Estimated by a model fitted to DFT

## GeO2, C on interstitial sites, q = -2, α-quartz
ML-HSE06 results
activation energy for migration: 2.04 eV